Machine-learning estimates for materials that may not exist (not first-principles results):

[ML-LDA] FeIn3 (space group No. 194): compression modulus = 86 GPa
[ML-r2SCAN] ScTaB2 (space group Pmma): resistivity ρ at 300 K = 25.0 micro-ohm cm
[ML-r2SCAN] Si0.88Al0.06Ca0.06O0.916N0.663 glass (remark: a learned potential made the glass): low-frequency dielectric constant = 6.60
[ML-r2SCAN] Ca4Au3 (space group No. 166): resistivity ρ at 300 K = 29.6 micro-ohm cm
[ML-r2SCAN] Y5Cu2Ag (space group I4/mcm), (211) surface: workfunction = 3.13 eV
[ML-r²SCAN+rVV10] cubic La(100)/cubic SrS(100) (remark: this method failed a lab check): W_sep = 0.74 J/m2
[ML-r2SCAN] GdRh2Si2 (space group No. 139), (310) surface: γ_surf = 1.75 J/m2
[ML-r²SCAN+rVV10 with HSE06 band edges] P63/mmc NiSb(10-11) on Pa-3 ZnSe2(110) (remark: this method failed a lab check): ΦBn = 1.06 eV
[ML-r2SCAN] non-crystalline Co87Ta6Y7 (remark: a learned potential made the glass; the modulus is about 15% above a fully relaxed glass's): elastic modulus (E) = 138 GPa
[ML-r2SCAN] MgAu4Ga2 (space group No. 14), neutral magnesium vacancy, at the Mg-rich extreme: defect formation enthalpy ΔHf = 1.53 eV
[ML-HSE06 + SOC] interface of GaAs0.625P0.375 with Si0.15625Ge0.78125Sn0.0625, coherently strained to (001)-oriented Si0.9375Ge0.0625 (remark: this method failed a lab check): VBO (GaAs0.625P0.375 − Si0.15625Ge0.78125Sn0.0625) = -0.76 eV
[ML-r2SCAN] Ca2SiO4 (space group No. 87): heat of formation = -3.23 eV/atom
[ML-r2SCAN] Ra2Al2SbCO10 (space group No. 2): low-frequency dielectric constant = 9.0
[ML-r2SCAN] amorphous SiO2/HfO2 with an oxide layer of 75% La and 25% B (remark: a learned potential made the glass; this method failed a lab check; the HfO2 is largely crystalline): threshold voltage shift ΔVth = -0.548 V
[ML-r²SCAN+rVV10 with HSE06 band edges] AsO2 (space group Pnma), Cl on O's site, in the growth that favours it most (remark: further charges may be stable): formation energy with the Fermi level at midgap = 1.90 eV
[ML-r2SCAN] ErPt2/β-Ga2O3(001) contact: interfacial energy = -1.01 J/m2
[ML-r2SCAN] Ta7Pd (space group No. 200): ωp = 3.32 eV
[ML-r²SCAN+rVV10] K9Rb2SbTe4O16 (space group No. 147): effective mass of a hole (m*h) = 10.4 m0
[ML-r2SCAN] ErPt3Be2 (space group P6/mmm): ωp = 5.50 eV
[ML-r²SCAN+rVV10 with HSE06 band edges] Ni(001) in contact with K2NiF4-structured Sr2TiO4(001): ΦBn = 0.56 eV
[ML-r²SCAN with HSE06's shift] 75.4HfO2-14.3Y2O3-10.3SiO2 glass (mol%) (remark: a learned potential made the glass; this method failed a lab check): predicted Eg (Tauc) = 5.59 eV
[ML-r²SCAN+rVV10] CsLi2VO4 (space group No. 121): electron effective mass m* = 3.4 m0
[ML-r2SCAN] Os3Co on amorphous HfSiO4 (remark: a learned potential made the glass): W_sep (unrelaxed) = 1.15 J/m2
[ML-r²SCAN+rVV10] Sr2InSbO6 (space group P21/c), (010) surface: γ_surf = 1.57 J/m2